Machine-learned estimates follow: all values approximate what the named method would give, and none is a calculation or measurement. Some random noise has been added.

System: NbB (010) covered first with C at a coverage of 0.25 ML and then with W (110) (remark: this method has passed no lab check, and failed one on pairs that react); functional: ML-r²SCAN+rVV10; relaxed adhesion energy (work per area to split the interface, minimized over which surface keeps the impurity): about 4.3 J/m².
ML-DFT-HSE06 | the yttrium-sulfur pair (Y_Ge–S_i) in zinc-blende SiGe (long-range-ordered alloy) | complex binding energy for neutral defects (positive means attraction) | 2.1 eV
We consider the Ti$_{5}$Sn$_{3}$ (relaxed from COD 1541129)/Si (111) interface with the Ge_Si substitutional defect (remark: an idealized interface), for which the ML-DFT-r2SCAN bulk-to-interface segregation energy is -0.2 eV.
When TaC on Si (110) with one Zn atom in place of a host Si atom at the interface (remark: an idealized interface) is treated with ML-DFT-r2SCAN, the best-site segregation energy is -1.93 eV.
The binding energy (positive if they attract) (between neutral defects) for Li on Ga's site next to interstitial F in zinc-blende GaP (F-43m), according to ML-DFT-HSE06, is about 1.68 eV.
The ML-DFT-HSE06 binding energy of the complex (positive if bound) for neutral defects for Cl_O–Vac_O in bixbyite indium oxide is -0.90 eV.
For the binding energy for neutral pair from neutral constituents (positive if bound) for Si on La's site next to vanadium on La's site in rhombohedral LaAlO3 (R-3c), the ML-DFT-HSE06 value is about 1.8 eV.
The ML-r²SCAN+rVV10 result for the film-substrate work of separation (including relaxation, with the impurity remaining on the surface where it is more stable) of an overlayer of Li (110) on ZnO (10-10) with B at a coverage of 0.58 ML at the buried interface (remark: this method failed a lab check: a work of adhesion's change between two substrates) is 1.68 J/m².
If you need the relaxed separation work for Ni (001) on Pd-terminated PdCoO$_{2}$ (0001) with O at an areal density of 5.2 nm^-2 between them (remark: this method has passed no lab check, and failed one on pairs that react), ML-r²SCAN+rVV10 gives 3.41 J/m².
The incremental interstitial binding energy obtained with ML-DFT-HSE06 for the defect in Si-I made by adding a single Na interstitial to a vacancy decorated with three Zn on adjacent substitutional sites (remark: all defects neutral) is 2.9 eV.
Next is the Cr_i defect at the Si (001) face beneath a layer of Hf$_{3}$Ge$_{2}$ (remark: an idealized interface), where ML-DFT-r2SCAN puts the interfacial dopant segregation energy at -2.0 eV.
This section concerns the Na/SiGe (001) interface with N at an interstitial site (remark: an idealized interface), whose bulk-to-interface segregation energy in ML-DFT-r2SCAN is about -1.5 eV.
With the ML-DFT-r2SCAN functional, the interfacial segregation energy (energy at the preferred interface site, taking the semiconductor interior as zero) for substitutional P at the plane of contact between Ta$_{2}$B and Si (001) (remark: an idealized interface) works out to -0.7 eV.
For a system consisting of a nearest-neighbor Se(As)–Hf(Ga) pair in cubic GaAs, the ML-DFT-HSE06 binding energy of the complex for neutral defects (positive if bound) is 0.6 eV.
This section concerns a vacancy of C next to Fe on Si's site in 3C-SiC (F-43m), whose binding energy (positive if they attract) (between neutral defects) in ML-DFT-HSE06 is 2.8 eV.
